Approximate values from a learned model for real and hypothetical materials (not calculations).

Compound	Symmetry	System	Theory	Remark	Result
Mo₉Hf₂N₁₃(010) surface	Pcca	-	ML-r²SCAN	-	WF 4.3 eV
BaInGaO4	Cc	-	ML-HSE	-	formation energy per atom -2.1 eV atom⁻¹
amorphous Lu0.6P0.4O1.16N0.5 on monolayer MoS2	-	-	ML-r2SCAN with hybrid band edges	a learned potential made the glass; this method failed a lab check	conduction-edge offset (Lu₀.₆P₀.₄O₁.₁₆N₀.₅ relative to MoS₂) 2.9 eV
ZnGeO₃	R3c	Hᵢ, at the chemical potential limit most favorable to the defect	ML-r2SCAN with HSE06 band edges	further charges may be stable	defect formation energy E^f for a mid-gap Fermi level 0.3 eV
a-Si₀.₇₂Zr₀.₂₈O₂	-	-	ML-r2SCAN+rVV10	a learned potential made the glass	material density 3.0 g/cc
Pt(111) in contact with Bi₂O₃(1̄01)	-	-	ML-r2SCAN+rVV10 with HSE06 band edges	-	barrier height ΦBn 2.0 eV
Tl(101̄0)/WS₂ monolayer	-	-	ML-r2SCAN+rVV10	-	unrelaxed interfacial cleavage energy 0.4 J/m2
amorphous Co52Al48 oxynitride with 11% N	-	-	ML-r2SCAN with HSE06's shift	a learned potential made the glass; this method failed a lab check	estimated band gap energy by the Tauc method 4.0 eV
InPd₃	P6₃/mmc	-	ML-DFT-LDA	-	bulk modulus B 187 GPa
W₂BrB₂	Fmmm	-	ML-r²SCAN	-	estimated energy band gap 0.0 eV
a-Al₀.₅₂La₀.₄₈OxNy (N/(N+O) = 0.47)	-	-	ML-r2SCAN+rVV10	a learned potential made the glass	E_form -2.5 eV atom⁻¹
Pd₄GdB(101̄1) surface	P6/mmm	-	ML-r²SCAN	-	surface energy γ 1.6 J/m2
Y₃Bi gate electrode on HfO₂	-	-	ML-r²SCAN	a learned potential made the glass; this method failed a lab check	gate electrode EWF 3.2 eV
κ-Al₂O₃	-	Mo_Al	ML-HSE	further charges may be stable	(0/-) CTL above the VBM 5.8 eV
Ga₂Co₃Ti₅Ag₃Ge₅	C2	-	ML-HSE	-	estimated energy band gap 1.1 eV
FeIr gate electrode on SiO₂	-	-	ML-r²SCAN	a learned potential made the glass; this method failed a lab check	gate electrode EWF 4.6 eV
trigonal Se(101̄0)/tetragonal LaOCl(001), fit 2	-	-	ML-r2SCAN+rVV10	this method failed a lab check	separation work 0.2 J/m2
MgSb₁₆Co₁₅Te₄₈	P1	-	ML-r2SCAN+rVV10	-	formation energy per atom -0.1 eV atom⁻¹
CaWO4	P2/c	(102) surface	ML-r²SCAN	-	surface energy γ 0.6 J/m2
amorphous Si51Al49 oxynitride with 18% N	-	-	ML-r²SCAN	a learned potential made the glass	E_form -2.6 eV atom⁻¹
HBaCeTaO₆	R3m	-	ML-r2SCANh	-	electronic contribution to the dielectric constant 4.6
NiPo	F-43m	(110) surface	ML-RPBE	-	DFT-RPBE adsorption energy E_ads of H 0.1 eV
SnMgAs₂	I4̄2d	-	ML-r²SCAN	without LO-TO splitting	maximum zone-center phonon frequency (no LO-TO splitting) 289 cm^-1
Al₄Ga₇CoMg₄(221) surface	P4/mmm	-	ML-r²SCAN	-	r2SCAN-calculated adsorption energy E_ads for HCOO -2.8 eV
Co₄BeS₅	P4̄m2	-	ML-HSE	-	estimated energy band gap 2.1 eV
CuInTiS4	Imma	-	ML-r²SCAN	-	G-modulus 36 GPa
Sc₃O₆Br	C2/m	-	ML-r²SCAN	-	high-frequency dielectric constant ε∞ (r2SCAN) 4.3
C₇H₁₄ClNO₂	P2₁/m	-	ML-r²SCAN	-	isotropic average of the lattice thermal conductivity tensor at room temperature without isotopic disorder (phonon Boltzmann equation, r2SCAN meta-GGA) 1.4 W/(m·K)
Al₇P₅Se₃	P3m1	-	ML-GW (G0W0 from r2SCAN)	-	estimated energy band gap 2.6 eV
Mn	I-43m	dilute Al solute	ML-r²SCAN	-	enthalpy of solution from the pure element -0.8 eV
IrMo₅Nb₆(011) surface	Immm	-	ML-r²SCAN	-	WF 3.8 eV
ScN	F4̄3m	C_N	ML-r2SCAN with HSE06 band edges	further charges may be stable	(0/-) CTL above the VBM 1.5 eV